Surrogate-model predictions

sapphire (Al2O3), single Zr atom replacing Al immediately neighbouring the W_Al substitutional defect by ML-HSE06 (remark: shallow levels aren't counted) → +1/0 level, VBM-referenced 5.43 eV
wurtzite AlN, Fe_Al-V_Al complex by surrogate HSE06 (remark: shallow levels aren't counted) → ε(+1/0) − E_V 0.93 eV
monoclinic HfO2, empty O lattice site adjacent to a single Re atom replacing Hf by ML-estimated HSE06 (remark: shallow levels aren't counted) → transition level for +1/0 relative to the VBM 3.76 eV
low quartz (SiO2), nearest-neighbor pair of a S_O substitution and P at a Si site by ML-predicted HSE06 (remark: shallow levels aren't counted) → ε(+2/+1) above the valence band maximum 0.02 eV
2H-MoS2, vacancy on the S sublattice and the Ag_Mo substitutional defect side by side by estimated HSE06 (remark: shallow levels aren't counted) → 0/-1 thermodynamic level (from VBM) 0.4 eV
monoclinic Ga2O3, F_O-P_Ga complex by estimated HSE06 (remark: shallow levels aren't counted) → ε(+3/+1) − E_V 2.97 eV
4H-SiC (P63mc), Zr on the C sublattice adjacent to substitutional Cl on the C site by ML-predicted HSE06 (remark: shallow levels aren't counted) → +3/+2 charge-state transition energy above the VBM 1.79 eV
cubic AlAs, complex of Ni replacing an Al atom and an Al vacancy by estimated HSE06 (remark: shallow levels aren't counted) → transition level above valence band (+1/0) 0.1 eV
Si2N2O (Cmc21), Mn_i defect next to Lu at a site normally held by Si by ML-predicted HSE06 (remark: shallow levels aren't counted) → +2/+1 ionization level above the VBM 1.01 eV
rock-salt MgO, Y substituting for Mg directly beside one Be atom in place of a host Mg atom by surrogate HSE06 (remark: shallow levels aren't counted) → thermodynamic charge transition level (+2/+1) from the valence band 0.05 eV
2H-WSe2, In atom occupying a W site paired with interstitial Li by ML-predicted HSE06 (remark: shallow levels aren't counted) → transition level above valence band (0/-1) 0.24 eV
bixbyite Y2O3, Mg substituting for Y next to a vacant Y site by ML-HSE06 (remark: shallow levels aren't counted) → -1/-2 ionization level above the VBM 1.99 eV
InGaZnO4 (P2/m), Mn atom occupying a Ga site paired with a V_Ga vacancy, an ordered alloy by ML-HSE06 (remark: shallow levels aren't counted) → 0/-1 thermodynamic level (from VBM) 1.3 eV
monoclinic ZrO2, As on O's site next to In on Zr's site by ML-HSE06 (remark: shallow levels aren't counted) → ε(0/-2) above the valence band maximum 2.71 eV
bixbyite In2O3 (Ia-3), Sb_In-Si_O complex by ML-HSE06 (remark: shallow levels aren't counted) → +4/+2 charge-state transition energy above the VBM 1.36 eV
ceria (CeO2) (Fm-3m), complex of Mn at a Ce site and a Zn atom occupying a Ce site by ML-HSE06 (remark: shallow levels aren't counted) → +2/+1 level, VBM-referenced 0.69 eV